a tetragonal Cu2 S4 Ti1 Tl2(110) slab (#132) was studied in ML-r2SCAN+rVV10, where its surface energy equals 0.40 J/m².
a film of CoGa$_{3}$(001) (P4$_{2}$/mnm) on HoTe(100) (Fm-3m) was studied in ML-r2SCAN+rVV10 (remark: this method failed a lab check), where its work of separation equals 1.67 J/m².
Within ML-DFT (r2SCAN), BFO (P4/nmm) (at 300 K) is found to have an isotopically pure lattice thermal conductivity of 10.9 W/(m K).
P63/mmc Ta2GaC(0001) on Pnna SnWO4(110) was studied in ML-r2SCAN+rVV10 with HSE06 band edges (remark: this method failed a lab check), where its electron barrier equals 0.21 eV.